(101̄1) Rb₄Hf₅O₁₂ surface (P3̄m1) by ML-r2SCAN+rVV10 -> VBM depth below vacuum 4.68 eV
(011̄8) SrMg₂Mo₃O₁₂ surface (R3̄c) by ML-DFT (r2SCAN) -> VBM depth below vacuum 7.56 eV